Estimated by a model fitted to DFT

At the surrogate r²SCAN+rVV10 level, Cmc21 SrBi2Ta2O9(100) on Pm-3m PbTiO3(100) shows a work of separation of 1.6 J/m^2.
According to surrogate r²SCAN+rVV10, Ta2N(0001) covered by Yb(100) has a work of separation of 2.6 J/m^2.